According to ML-DFT (r2SCAN), hexagonal WSi$_{2}$P$_{2}$ [P6$_{3}$/mmc] has an average phonon frequency ⟨ω⟩ of 303 cm^-1.
According to ML-DFT (r2SCAN), BaCo2Al9 [P6/mmm] has an average phonon frequency ⟨ω⟩ of 244 cm^-1.
At the ML-DFT (r2SCAN) level, AgMgSb [C2/m] shows a predicted SOC-corrected band gap of 0.0 eV.
At the ML-hybrid DFT (HSE06) level, HfPbO4 [I-42m] shows an optical birefringence of 0.06.